1. SrO [P42/mnm], interstitial H, in the growth that favours it most: ML-r2SCAN with HSE06 band edges (remark: further charges may be stable) midgap formation energy 0.7 eV
2. BaIrZnMg [R3m]: ML-r²SCAN free-carrier plasma frequency 3.7 eV
3. ScPd/β-Ga<sub>2</sub>O<sub>3</sub>(100) interface: ML-r²SCAN energy per unit interface area -3.8 J/m^2
4. Nd<sub>2</sub>S<sub>3</sub>(100) [Pnma] covered by Pd(100) [Fm-3m]: ML-r2SCAN+rVV10 with HSE06 band edges (remark: this method failed a lab check; 4f levels left out) φ<sub>Bn</sub> -0.1 eV